Cmc21 K2Se3(010) on top of Fd-3m Si(111); ML-r2SCAN+rVV10 (remark: this method failed a lab check); interfacial work of separation 1.28 J/m2
Pnma YCuS2(100) on Pnma MoO3(100); ML-r2SCAN+rVV10 (remark: this method failed a lab check); interfacial work of separation 0.50 J/m2
P4/mmm MnPt(101) on top of R-3m RbLuS2(0001); ML-r2SCAN+rVV10 (remark: this method failed a lab check); interfacial work of separation 0.40 J/m2
Cmc21 MoP2(010) on top of P42/nmc ZrO2(001); ML-r2SCAN+rVV10 (remark: this method failed a lab check); interfacial work of separation 0.71 J/m2
Pnma Bi2S3(100) on top of P63/m AcCl3(10-10); ML-r2SCAN+rVV10 (remark: this method failed a lab check); interfacial work of separation 0.27 J/m2
Pnma TiSi(001) on top of I4/m Ta4N5(001); ML-r2SCAN+rVV10 (remark: this method failed a lab check); interfacial work of separation 2.33 J/m2
Fm-3m NdS(100) on top of Fm-3m K2Te(111); ML-r2SCAN+rVV10 (remark: this method failed a lab check); interfacial work of separation 0.32 J/m2
P63/mmc MgMoN2(0001) on top of Ia-3 Dy2O3(110); ML-r2SCAN+rVV10 (remark: this method failed a lab check); interfacial work of separation 2.38 J/m2
I4/mmm NbPd3(001) on top of R3m InGaZnO4(11-20); ML-r2SCAN+rVV10 (remark: this method failed a lab check); interfacial work of separation 2.74 J/m2
P42/mnm IrO2(110) on Fm-3m RbBr(110); ML-r2SCAN+rVV10 (remark: this method failed a lab check); interfacial work of separation 0.88 J/m2
C2/c CaAl4O7(110) on P21/c La2SiO5(10-1); ML-r2SCAN+rVV10 (remark: this method failed a lab check); interfacial work of separation 1.87 J/m2
Fm-3m PbS(100) on top of I-42d CuGaS2(110); ML-r2SCAN+rVV10 (remark: this method failed a lab check); interfacial work of separation 0.51 J/m2
Cmce LaOS(201) on top of I-42d CuGaSe2(110); ML-r2SCAN+rVV10 (remark: this method failed a lab check); interfacial work of separation 0.79 J/m2
P-3m1 Tm2O2S(0001) on P-3m1 SrMg2N2(0001); ML-r2SCAN+rVV10 (remark: this method failed a lab check); interfacial work of separation 1.11 J/m2
P63/mmc Ru(10-10) on C2/m HgCdO2(11-1); ML-r2SCAN+rVV10 (remark: this method failed a lab check); interfacial work of separation 2.32 J/m2
Pm-3m FeNi3(100) on Fm-3m NaF(100); ML-r2SCAN+rVV10 (remark: this method failed a lab check); interfacial work of separation 0.50 J/m2
P4/mmm PdHg(111) on top of I4/mmm Sm2O2Te(103); ML-r2SCAN+rVV10 (remark: this method failed a lab check); interfacial work of separation 1.13 J/m2
P63/mmc Ti(10-10) on Fm-3m Cu(110), fit 4; ML-r2SCAN+rVV10 (remark: this method failed a lab check); interfacial work of separation 4.11 J/m2
P-3m1 SnS2(0001) on top of Pnma SnSe(100); ML-r2SCAN+rVV10 (remark: this method failed a lab check); interfacial work of separation 0.29 J/m2
P63/mmc MoTe2(0001) on top of I4/mcm SrS2(001); ML-r2SCAN+rVV10 (remark: this method failed a lab check); interfacial work of separation 0.24 J/m2
Fm-3m SrF2(111) on F-43m ZnTe(100); ML-r2SCAN+rVV10 (remark: this method failed a lab check); interfacial work of separation 0.39 J/m2
P-4m2 Ga2AsP(100) [zincblende (110)] on top of I41/amd ScVO4(110); ML-r2SCAN+rVV10 (remark: this method failed a lab check); interfacial work of separation 0.55 J/m2
Ibam SiSe2(010) on P63/mmc WSe2(0001); ML-r2SCAN+rVV10 (remark: this method failed a lab check); interfacial work of separation 0.22 J/m2
Pm-3m CoAl(110) on top of Fm-3m Na2O(110); ML-r2SCAN+rVV10 (remark: this method failed a lab check); interfacial work of separation 1.31 J/m2